Surrogate-model predictions

formula, theory, remark, work of separation [J/m²]
rhombohedral RbLuSe2 (0001)/orthorhombic Ba2ZnSb2 (011) junction, ML-estimated r2SCAN+rVV10, -, 0.22
cubic HoTl (111)/hexagonal ScB2 (11-20) junction, ML-estimated r2SCAN+rVV10, -, 2.75
TiSi2 (021) (Cmcm)/fcc Cu (110) junction, ML-estimated r2SCAN+rVV10, -, 2.88
cubic V3Ge (110)/β-Lu2Si2O7 (010) junction, ML-estimated r2SCAN+rVV10, this method failed a lab check: work of separation, 2.09
Sr (001)/cuprite-type Cu2O (111) stack, ML-estimated r2SCAN+rVV10, this method failed a lab check: a work of adhesion's change between two substrates, 2.21
Cmcm ZrSi2(021) on Pm-3m YbHg(110), ML-estimated r2SCAN+rVV10, -, 2.11
orthorhombic InGaN2 (100) [wurtzite (11-20)]/antifluorite K2Te (110) junction, ML-estimated r2SCAN+rVV10, -, 0.68
I4/mcm Zr2Si(101) on Pnma PdSi(101), ML-estimated r2SCAN+rVV10, -, 3.29
tetragonal Ta5Si3 (110)/fcc Au (110) junction, ML-estimated r2SCAN+rVV10, -, 3.88
Fm-3m LaMg3(100) on R-3c InBO3(10-14), ML-estimated r2SCAN+rVV10, this method failed a lab check: work of separation, 2.01
cubic ZrRh3 (110)/cubic V3Si (110) junction, ML-estimated r2SCAN+rVV10, -, 6.36
I41md TaAs(103) on Ibam Ba2ZnBi2(110), ML-estimated r2SCAN+rVV10, this method failed a lab check: work of separation, 1
CsCl-type HoHg (110)/α-MoB (001) junction, ML-estimated r2SCAN+rVV10, -, 2.88
rhombohedral Ba2NF (10-14)/orthorhombic Cs2S3 (010) junction, ML-estimated r2SCAN+rVV10, -, 0.46
tetragonal TiAl (101)/CsCl-type SmRh (111) junction, ML-estimated r2SCAN+rVV10, -, 3.41
scheelite-type ZrGeO4 (112)/trigonal Hf2N2S (0001) junction, ML-estimated r2SCAN+rVV10, -, 2.67
bcc Mo (100)/β′-NbRu (101) junction, ML-estimated r2SCAN+rVV10, -, 4.91
orthorhombic Pd3Te2 (110)/cubic Si (111) junction, ML-estimated r2SCAN+rVV10, this method failed a lab check: work of separation, 2.51
Mo(110) on TiO2(001) (anatase structure), ML-estimated r2SCAN+rVV10, this method failed a lab check: a work of adhesion's change between two substrates, 2.22
P21/c LaTaO4(100) on P-4m2 Ga2AsP(112) [zincblende (110)], ML-estimated r2SCAN+rVV10, -, 0.89
tetragonal MgH2 (110)/cubic KCl (100) junction, ML-estimated r2SCAN+rVV10, -, 0.25
orthorhombic Te2SO7 (110)/orthorhombic As2SO6 (001) junction, ML-estimated r2SCAN+rVV10, -, 0.33
P-62m Pd2Si(0001) on P63/mmc Tc(0001), ML-estimated r2SCAN+rVV10, -, 3.88
cubic CaO (100)/tetragonal BaS3 (001) junction, ML-estimated r2SCAN+rVV10, -, 0.32
Pm-3m PrMg(100) on Fm-3m KF(100), ML-estimated r2SCAN+rVV10, this method failed a lab check: work of separation, 0.7
L10 MnPt (001)/orthorhombic CuTe (001) junction, ML-estimated r2SCAN+rVV10, -, 1.73
R-3m BaNiF6(10-10) on Ibam Ba2ZnBi2(010), ML-estimated r2SCAN+rVV10, -, 2.29
tetragonal La2O2Te (103)/tetragonal LaCuOSe (100) junction, ML-estimated r2SCAN+rVV10, -, 0.97
cubic TiC (100)/tetragonal Bi2O2Te (101) junction, ML-estimated r2SCAN+rVV10, this method failed a lab check: work of separation, 0.66
P21/m Ir4Si5(001) on P-6m2 TaN(10-11), ML-estimated r2SCAN+rVV10, -, 3.76
orthorhombic YGe (010)/hexagonal Tc (0001) junction, ML-estimated r2SCAN+rVV10, -, 3.45
monoclinic V2O5 (001)/rock-salt CdO (100) junction, ML-estimated r2SCAN+rVV10, -, 0.42